Machine-learning estimates, not calculations

When 6H SiC (0001)B grown on orthorhombic InS (101) is calculated with ML-estimated r2SCAN+rVV10, the interface separation energy is 1.8 J m⁻².
We ran ML-estimated r2SCAN+rVV10 on R-3m Sr3V2O8(01-12) on P63/m Si3N4(10-10) and found that its interface separation energy is 2 J m⁻².